{"formula": "film of Ni3B on CdSe(10-10)", "xc": "ML-DFT-r2SCAN", "areal energy density of the interface [J/m2]": 1.4}
{"formula": "Ni2B on Si(111), with segregated Sb", "xc": "ML-DFT-r2SCAN", "areal energy density of the interface [J/m2]": 0.5}
{"formula": "film of Mo on AlGaN2(10-10)", "xc": "ML-DFT-r2SCAN", "areal energy density of the interface [J/m2]": 2.1}
{"formula": "Mo3Os on BAs(001)", "xc": "ML-DFT-r2SCAN", "areal energy density of the interface [J/m2]": 1.5}
{"formula": "film of LaH2 on InGaAs2(001)", "xc": "ML-DFT-r2SCAN", "areal energy density of the interface [J/m2]": -1.0}
{"formula": "film of V3Pd on CdZnTe2(110)", "xc": "ML-DFT-r2SCAN", "areal energy density of the interface [J/m2]": 1.0}
{"formula": "film of RhGe on Si(100), with Bi segregated at the interface", "xc": "ML-DFT-r2SCAN", "areal energy density of the interface [J/m2]": 0.8}
{"formula": "film of Pd5B2 on GaAs(110)", "xc": "ML-DFT-r2SCAN", "areal energy density of the interface [J/m2]": 0.6}